{"compound": "Sn3MnSe4", "space_group": "Pmn21", "method": "ML-r²SCAN+rVV10 and HSE06", "static dielectric constant κ": 33.3}
{"compound": "ZnSe2O5", "space_group": "Pbcn", "method": "ML-r²SCAN+U, with HSE06's ε∞", "static dielectric constant κ": 10.6}
{"compound": "YAgSe2", "space_group": "P212121", "method": "ML-DFT-r2SCAN", "static dielectric constant κ": 17.0}
{"compound": "Er2SrO4", "space_group": "Cmce", "method": "ML-r²SCAN+U and HSE06", "static dielectric constant κ": 19.5}
{"compound": "HgZn2S3", "space_group": "Cc", "method": "ML-DFT-r2SCAN", "static dielectric constant κ": 11.7}
{"compound": "Gd4Nb2O11", "space_group": "P-1", "method": "ML-DFT-r2SCAN", "static dielectric constant κ": 25.4}
{"compound": "SrGaTeF", "space_group": "P21", "method": "ML-r²SCAN and HSE06", "static dielectric constant κ": 15.4}
{"compound": "BaNi2In8O15", "space_group": "Cmc21", "method": "ML-r²SCAN+U and HSE06", "static dielectric constant κ": 15.1}
{"compound": "Pb2PdI6", "space_group": "P21/c", "method": "ML-r²SCAN and r²SCAN+rVV10", "static dielectric constant κ": 28.4}
{"compound": "ZnY2Si3O10", "space_group": "P-1", "method": "ML-DFT-r2SCAN", "static dielectric constant κ": 9.2}
{"compound": "Ca3Si2O5(OH)4", "space_group": "P31m", "method": "ML-r²SCAN and r²SCAN+rVV10", "static dielectric constant κ": 7.1}
{"compound": "Zn3Zr4Mo3O20", "space_group": "P2/c", "method": "ML-r²SCANh", "static dielectric constant κ": 24.2}
{"compound": "Ac5Lu3Be10Tl2O25", "space_group": "R-3", "method": "ML-DFT-r2SCAN", "static dielectric constant κ": 20.6}
{"compound": "CaHgZn2O4", "space_group": "I-42m", "method": "ML-r²SCAN and HSE06", "static dielectric constant κ": 11.3}
{"compound": "Si3Ag8PbSe12", "space_group": "P21/c", "method": "ML-r²SCAN and r²SCAN+rVV10", "static dielectric constant κ": 14.9}
{"compound": "Pd2HgSiSeS3", "space_group": "P-1", "method": "ML-DFT-r2SCAN", "static dielectric constant κ": 14.7}
{"compound": "K5Ta2P3O10F10", "space_group": "Pc", "method": "ML-DFT-r2SCAN", "static dielectric constant κ": 6.9}
{"compound": "PbGdCuSe3", "space_group": "P1", "method": "ML-r²SCAN and r²SCAN+rVV10", "static dielectric constant κ": 34.0}
{"compound": "Y2Mo3O12", "space_group": "P-421m", "method": "ML-DFT-r2SCAN", "static dielectric constant κ": 8.4}
{"compound": "ZrV3O9", "space_group": "Cc", "method": "ML-r²SCAN+U and HSE06", "static dielectric constant κ": 15.3}
{"compound": "RhSF", "space_group": "C2/m", "method": "ML-r²SCAN and r²SCAN+rVV10", "static dielectric constant κ": 10.8}
{"compound": "C8H16Au2N8Pt", "space_group": "P-1", "method": "ML-DFT-r2SCAN", "static dielectric constant κ": 4.73}
{"compound": "InTiNbO6", "space_group": "P-31c", "method": "ML-DFT-r2SCAN", "static dielectric constant κ": 42.2}
{"compound": "PbMoO4", "space_group": "P21/c", "method": "ML-PBEsol+U", "static dielectric constant κ": 23.5}